formula & functional & remark & static dielectric constant \\
\hline
amorphous Zr47La37Si16 oxide & ML-r²SCAN & a learned potential made the glass & 20.9 \\
glassy Zr18.5Si10.3Y5.5O65.8 & ML-r²SCAN & a learned potential made the glass & 15.5 \\
glassy Hf15.9B12.4Si7.1O64.6 & ML-r²SCAN & a learned potential made the glass & 9.4 \\
glassy Bi19.2Pb18.3Si5.1O57.4 & ML-r²SCAN & a learned potential made the glass & 20.1 \\